These calculated values have been blurred a little, so none is exact.

Question: For Pnma NiSi(011) on P-3m1 AgScSe2(10-10) (remark: this method failed a lab check: a barrier's change between two metals on one substrate), what is the barrier height Φ_Bn in approximate r2SCAN+rVV10 with HSE06 band edges? Answer: about 0.86 eV.
According to approximate r2SCAN+rVV10, the rigid work of separation for 1L ZrSe₂/AuAl₂ (111) equals 0.34 J/m².
Approximate r2SCAN (VASP, unrelaxed, k points: 2) bulk-to-site segregation energy for the In_Si point defect in layer 1 of Si₀.₅Ge₀.₅/a-Ti₀.₆₂(Si,Ge)0.38 interface sample 3 (site 1, coordination environment: 3 Ti, 2 Ge, 1 Si): -0.7 eV.
For N_O-Sr_Hf in ferroelectric orthorhombic HfO₂, the acceptor ionization energy (0/-1) expected from approximate DFT-r2SCAN is 1.29 eV.
With approximate DFT-r2SCAN, the E(solute at interface) − E(solute in bulk GaAs) for P in place of As at the interface of AlAs on GaAs(001) (0.78×10¹⁴ per cm²) is about -0.1 eV.
The approximate r2SCAN+rVV10 with HSE06 band edges result for the valence band lineup (ZnFe₂O₄ measured from InAs) of the cubic ZnFe₂O₄ (100)/cubic InAs (100) interface is -1.51 eV.
According to approximate r2SCAN+rVV10 with HSE06 band edges, the conduction band lineup (YOBr measured from HfS₂) for YOBr on HfS2 equals about 2.12 eV.
As for the tetragonal SnO (001)/orthorhombic SrNb₆O₁₆ (010) interface, the valence band lineup (SnO measured from SrNb₆O₁₆) with approximate r2SCAN+rVV10 with HSE06 band edges comes out at 2.60 eV.
We consider the chromium–vacancy pair moving on the ruthenium sublattice in Ru (P6₃/mmc, hcp), for which the approximate DFT-r2SCAN migration barrier in all three dimensions is about 2.32 eV.
For reference, the approximate r2SCAN (Ansatz, on a learned potential's structure, grain ang: 16, mesh ang: 50, relaxed ang: 10) mean segregation energy ΔE_seg per point defect for a (10-12) grain boundary in Ru with a vacancy at the expanded site is -0.30 eV.
[approximate r2SCAN with HSE06 band edges] The barrier height Φ_Bn for Er on GaP(110) (remark: this method failed a lab check: a barrier's change between two contacts on one III–V crystal; this method failed a lab check: a barrier's change between two nitrides or other such compounds on Si or Ge; 4f levels left out) is 0.88 eV.
Method: approximate DFT-HSE06; property: pair binding energy for n-type limit, E_F = E_c (positive if bound); structure: Al_Mg-Ga_Mg in periclase (MgO); value: about 0.3 eV.
